These notes report only estimates from a machine-learned model of what the named methods would give, not calculations or measurements. Some random noise has been added.

If you need the binding energy (drop in energy from two distant neutral defects to one neutral pair) for Ta occupying one Ga site adjacent to substitutional C on the Ga site in GaN, estimated HSE06 gives 1.1 eV.
When a single Ta interstitial as a nearest neighbour of H on the Ge sublattice in SiGe, ordered as zinc blende (the real alloy is random) is treated with estimated HSE06, the pair binding strength (energy by which the neutral pair lies below its separate neutral constituents) is 2.51 eV.
Estimated defect-pair binding energy for interstitial H as a nearest neighbour of Ta substituting for Ge in quartz-type GeO2 (remark: all defects neutral) (estimated HSE06): about 0.92 eV.
Going by estimated r2SCAN+rVV10, the relaxed separation energy per unit area for a layer of Au(111) on a substrate of rock salt-type BaO(001) with 1/3 ML of O sandwiched between them (remark: this method failed a lab check: a work of adhesion's change between two substrates) should be 0.7 J/m2.
With exchange and correlation described by estimated HSE06, the pairwise binding energy for the nearest-neighbour pair of one B atom in an interstitial position and B occupying one Ti site in SrTiO3 (remark: all defects neutral) is 4.9 eV.
